Surrogate-model predictions

| compound | functional | remark | work of separation [J/m²] |
|---|---|---|---|
| P42/mnm CoF2(100) on Fm-3m PbS(100) | estimated r²SCAN+rVV10 | - | 0.4 |
| I4/mcm Co2B(101) on Fm-3m Na2S(111) | estimated r²SCAN+rVV10 | this method failed a lab check: work of separation | 0.9 |